{"formula": "cubic Co₂MnSi (110)/wurtz-stannite AgCd₂GaS₄ (100) junction", "xc": "ML-r2SCAN+rVV10", "remark": "this method failed a lab check", "work of interfacial separation [J/m2]": 1.56}